Estimates from a network trained on simulations for real and hypothetical materials (not first-principles results)

Sn(100) contact to ML ZrS2 by ML-r2SCAN+rVV10 with HSE06 band edges (remark: this method failed a lab check) -> electron injection barrier 0.32 eV
graphite contact to ML GaS by ML-r2SCAN+rVV10 with HSE06 band edges (remark: this method failed a lab check) -> electron injection barrier 0.99 eV